# Predictions of a model fitted to DFT for real and hypothetical materials (not first-principles results)

YBi$_3$S$_6$ (No. 11) was studied in ML-HSE, where its estimated band gap equals 1.85 eV.

Within ML-HSE, TcMoS$_4$ (No. 166) is found to have an estimated band gap of 1.16 eV.

C$_{17}$H$_{17}$BrO$_3$ (No. 2) was studied in ML-HSE, where its estimated band gap equals 4.00 eV.

Tb$_8$AgGa$_7$S$_{24}$ (No. 14) was studied in ML-HSE (remark: 4f levels left out), where its estimated band gap equals 0.94 eV.

CeOCl$_2$ (No. 194) was studied in ML-HSE06+D3, where its estimated band gap equals 2.66 eV.

Pb7Mg8SiI8O48 (P1) was studied in ML-HSE, where its estimated band gap equals 3.07 eV.

Within ML-HSE, Ca2SrMoO6 (P21/c) is found to have an estimated band gap of 3.74 eV.

Cs$_7$KY$_4$Tl$_4$I$_{24}$ (No. 2) was studied in ML-HSE, where its estimated band gap equals 3.70 eV.

Within ML-HSE, PuTe$_3$ (No. 63) is found to have an estimated band gap of 0.00 eV.

Rh$_3$B$_7$O$_{13}$I (No. 219) was studied in ML-HSE, where its estimated band gap equals 2.30 eV.

Within ML-HSE, C$_{32}$H$_{26}$N$_2$O$_2$S$_4$ (No. 2) is found to have an estimated band gap of 3.00 eV.

Within ML-HSE, YMgTa2N5 (Cmcm) is found to have an estimated band gap of 1.12 eV.

Ho$_3$Fe$_5$O$_{12}$ (No. 5) was studied in ML-HSE (remark: 4f levels left out), where its estimated band gap equals 3.07 eV.

CaPtSe (No. 111) was studied in ML-HSE, where its estimated band gap equals 0.00 eV.

HfCrCuSnS$_5$ (No. 2) was studied in ML-HSE, where its estimated band gap equals 1.06 eV.

Ca$_2$TiSnO$_6$ (No. 225) was studied in ML-HSE, where its estimated band gap equals 4.74 eV.

Within ML-HSE, Cs$_4$HgPuBi$_2$S$_2$ (No. 12) is found to have an estimated band gap of 0.26 eV.

Within ML-HSE, K$_5$PaGa$_2$S$_8$ (No. 2) is found to have an estimated band gap of 3.12 eV.

CsInP2Se6 (C2) was studied in ML-HSE06+D3, where its estimated band gap equals 2.36 eV.

In$_3$PaBr$_7$ (No. 8) was studied in ML-HSE, where its estimated band gap equals 2.69 eV.

Within ML-HSE, Rb$_4$Mg$_2$BeZnF$_{12}$ (No. 82) is found to have an estimated band gap of 8.28 eV.

Within ML-DD-r2SCANH, Ca$_3$Ge$_2$O$_7$ (No. 12) is found to have an estimated band gap of 6.44 eV.

Gd$_2$Te$_5$O$_{13}$ (No. 2) was studied in ML-HSE, where its estimated band gap equals 4.24 eV.

Within ML-HSE, Sr2CoTaO6 (C2/m, No. 12) is found to have an estimated band gap of 3.79 eV.